Learned estimates of DFT results for possibly hypothetical materials (not calculations).

## NaLaGa₆GeO₁₃ in Pba2
ML-HSE06 results
electronic permittivity: 3.16

## ordered Ga₀.₂Al₀.₈Sb in Imm2, Cd-for-Ga substitution (Cd_Ga)
ML-HSE06 results
remark: further charges may be stable
transition level above valence band (0/-1): 0.02 eV

## LaTiO₃ (lanthanum titanium oxide) in Pnma
ML-HSE06 results
predicted band gap: 1.80 eV

## La₂SnS₅ (lanthanum tin sulfide) in Pbam, Mg-for-La substitution (Mg_La)
ML-DD-RSH-CAM results
remark: further charges may be stable
transition level above valence band (0/-1): 0.03 eV

## film of BaTiO₃(112̄0) [R3m] on KNO₃(112̄0) [R3m]
ML-r2SCAN+rVV10 results
remark: this method failed a lab check
work of separation: 0.88 J/m²

## Ag in P6₃/mmc, Sc as a dilute alloying solute
ML-r2SCAN results
heat of solution from its element: -0.44 eV

## Nb₃Ta/a-SiO₂ gate stack
ML-r2SCAN results
remark: a learned potential made the glass; this method failed a lab check
effective work function: 3.94 eV

## CoSrRh₄S₈ (cobalt strontium rhodium sulfide) in F4̄3m
ML-r2SCAN results
hole mass: 4.2 m_e

## Rb₂ThSi₃O₉ in P6₃/m
ML-r2SCAN results
hole mass: 4.8 m_e

## face-centered cubic Pd, Fe as a dilute alloying solute
ML-r2SCAN results
heat of solution from its element: -0.81 eV

## intermetallic CrSc₅ in Cmmm
ML-r2SCAN, quasi-harmonic to first order results
mean linear thermal expansion at 300 K by r2SCAN: 11.3 10⁻⁶/K

## Sr₃GaN₃ (strontium gallium nitride) in P2₁/c, (111̄)-oriented surface
an ML model of the study of adsorption in HSE06+D4 (starting from r2SCAN+rVV10's structures) results
adsorption energy of S by HSE06+D4: -2.22 eV

## TlMnCl₃ (thallium manganese chloride) in P4/mbm
ML-r2SCAN+U results
remark: without LO-TO splitting
highest zone-center phonon frequency: 269 cm-1

## C10H10F4OTi2 in P21/c
ML-r2SCAN+rVV10 results
formation energy: -0.86 eV/atom

## BaPdS₂(010) [Cmcm]/InPS₄(100) [I4̄]
ML-r2SCAN+rVV10 with HSE06 band edges results
valence offset (film less substrate): 1.89 eV

## Pd(001) on Ta-ended TaB2(0001) (aluminium diboride structure)
ML-r2SCAN+rVV10 results
remark: this method failed a lab check
work of separation: 5.69 J/m²

## monolayer HfSe2 on Au(100)
ML-r2SCAN+rVV10 with HSE06 band edges results
remark: this method failed a lab check
electron barrier: 0.27 eV

## a-(Ta₂O₅)₀.₈₈₇(ZrO₂)₀.₁₁₃
ML-r2SCAN+rVV10 results
remark: a learned potential made the glass
Young's modulus: 94 GPa

## intermetallic Co₂MnZn in P4/mmm
ML-r2SCAN results
bulk modulus: 163 GPa

## Sc(0001) on SiO2(0001) (quartz structure)
ML-r2SCAN+rVV10 with HSE06 band edges results
electron barrier: 1.47 eV

## P63/mcm Ti5Si3(0001) on Pm-3m Sc3InN(100)
ML-r2SCAN+rVV10 results
remark: this method failed a lab check
work of separation: 2.96 J/m²

## ordered Mg₀.₅Hg₀.₅SnAs₂ in I4̄
ML-r2SCAN and r2SCAN+rVV10 results
electronic permittivity: 14.1

## LiAg₃PdHfO₆ in C2
ML-r2SCAN results
bulk modulus: 113 GPa

## ScMg2V4 in Cmmm
ML-r2SCAN results
formation energy: 0.07 eV/atom